Surrogate-model predictions

| compound | space group | system | method | remark | result |
|---|---|---|---|---|---|
| 2H-WSe2 | P63/mmc | manganese substituting for tungsten next to nitrogen at a selenium site | surrogate HSE06 | - | equilibrium binding energy at the valence band's top 0.15 eV |
| rutile GeO2 | P42/mnm | nearest-neighbour configuration of a single Na interstitial and a vacancy on the O sublattice | ML-predicted HSE06 | - | fixed-charge binding energy for v_O(+2) + Na_i(+1) → v_O–Na_i(+3) -0.53 eV |
| SiGe, ordered as zinc blende (the real alloy is random) | - | mobile interstitial B carrying total charge 0 | estimated HSE06 | - | long-range migration barrier 0.88 eV |
| polar orthorhombic HfO2 | - | nearest-neighbor pair of interstitial cobalt and boron in place of one hafnium atom | ML-estimated HSE06 | - | energy gain upon B_Hf(-1) + Co_i(+3) → B_Hf–Co_i(+2) 2.49 eV |
| β-Ga2O3 | - | single Zr atom replacing Ga immediately neighbouring a single Ta atom replacing Ga | estimated HSE06 | shallow levels aren't counted | charge transition level (+3/+2) below the conduction band minimum 1.21 eV |
| 3C-SiC | - | B on C's site next to interstitial O | estimated HSE06 | - | charge-neutral pair binding energy 1.55 eV |
| ZrO2 | P42/nmc | Ga interstitial in charge state +1, tetragonal | ML-estimated r2SCAN | - | energy barrier for diffusion (excluding formation) 1.65 eV |
| alpha-Al2O3 | - | Mn-on-Al substitution immediately neighbouring N substituting for O | ML-estimated HSE06 | - | binding energy for all-neutral constituents 1.06 eV |